compound  space group  case  functional  remark  result
interface of In0.4375Ga0.5625As with In0.0625Al0.375Ga0.5625P on a (001) Si substrate  -  -  ML-HSE06 with spin–orbit coupling  this method failed a lab check  hole barrier from the first layer into the second 0.97 eV
W0.49Ta0.25Ba0.16Ti0.1O2.455 glass  -  -  ML-r2SCAN with HSE06's shift  a learned potential made the glass; this method failed a lab check  estimated Tauc gap 4.25 eV
(110) PuAu8 surface  I4/mmm  -  ML-r2SCAN  -  work function 4.83 eV
ScZrNbB6  Pbam  -  ML-r2SCAN  -  shear modulus 227 GPa
Zr2CoSb2  Pmc21  -  ML-r2SCAN  -  estimated band gap 0.00 eV
aluminum antimonate (AlSbO4)  Cc  (11-1)-oriented surface, from the bulk band edges  ML-HSE06  -  ionization energy 8.79 eV
Y2Tl3Re2AgS3O6  C2/m  -  ML-r2SCAN  -  estimated band gap 1.09 eV
interface of ZnSe0.0625Te0.9375 with MgS0.3125Se0.1875Te0.5 on a (001) ZnTe substrate  -  -  ML-HSE06 with spin–orbit coupling  this method failed a lab check  electron barrier from the first layer into the second 0.03 eV
C18H18BNO  P-1  (001) surface  ML-r2SCAN  -  surface energy 0.03 J/m2
(120) HfGe2S4 surface  Pbam  -  ML-r2SCAN+rVV10  -  surface energy 0.22 J/m2
Y5Ag2Bi  I4/mcm  -  ML-r2SCAN+rVV10  -  shear modulus 23.6 GPa
BiGaTeS2  P21/m  V(Bi), under the most favorable growth conditions for the defect  ML-r2SCAN+rVV10 with HSE06 band edges  further charges may be stable  formation energy with Fermi level in mid gap 1.22 eV
film of CoAl(110) on BaO(110) (rock salt type)  -  -  ML-r2SCAN+rVV10 with HSE06 band edges  -  electron barrier 0.60 eV
Nb3Bi12Pd2Pt4S4  P4/mmm  -  ML-r2SCAN+rVV10  without LO-TO splitting  top optical phonon 335 cm-1
Mo  Im-3m  dilute W solute  ML-r2SCAN  -  heat of solution from its element -0.18 eV
Zn3AlAs3  P42/nmc  -  ML-r2SCAN+rVV10  -  mean electron mass 0.207 m_e
RbHIF7  P-1  V(I)  ML-HSE06  further charges may be stable  transition level above valence band (0/-1) 2.90 eV
Zn6Sc5N9  P-3m1  -  ML-r2SCAN  -  shear modulus 98 GPa
(21-30) BaAuSb surface  P63/mmc  -  ML-PBEsol  -  work function 3.26 eV
Y2Zr2Se3  C2/m  -  ML-r2SCAN  -  bulk modulus 82 GPa
NaTiAgHgO4  Pm  -  ML-r2SCAN+rVV10  -  energy of formation -1.76 eV/atom
Ga(010) on B-ended W2B(001) (CuAl2 structure)  -  -  ML-r2SCAN+rVV10  this method failed a lab check  work of separation 2.55 J/m²
Si(001)/Re3B interface, with In segregation  -  -  ML-r2SCAN with HSE06 band edges  this method failed a lab check  electron barrier 0.54 eV
SrMgSBr2  P4mm  -  ML-r2SCAN  -  hole mass 1.62 m_e
(103) ZrNbSi surface  Pnma  -  ML-r2SCAN  -  surface energy 2.35 J/m2
Zr2Rh12P7  P-6  -  ML-r2SCAN  -  energy of formation -0.92 eV/atom
CsHgBr2Cl  P4/mmm  -  ML-r2SCAN+rVV10  -  energy of formation -1.28 eV/atom
interface of In0.4375Ga0.5625As with Al0.5625Ga0.4375As0.6875Sb0.3125 on a (001) In0.625Al0.375As substrate  -  -  ML-HSE06 with spin–orbit coupling  this method failed a lab check  hole barrier from the first layer into the second -0.04 eV
interface of AlAs0.9375P0.0625 with In0.875Ga0.125As0.9375P0.0625 on a (001) InP substrate  -  -  ML-HSE06 with spin–orbit coupling  this method failed a lab check  electron barrier from the first layer into the second -0.72 eV
amorphous Ge23Ni30Se47  -  -  ML-r2SCAN+rVV10  a learned potential made the glass  Young's modulus 35.5 GPa
AlGaSb2(110)/VRh interface  -  -  ML-r2SCAN with HSE06 band edges  this method failed a lab check  electron barrier 0.47 eV
amorphous Ga74Ta26 oxide  -  -  ML-r2SCAN  a learned potential made the glass  static dielectric constant 12.6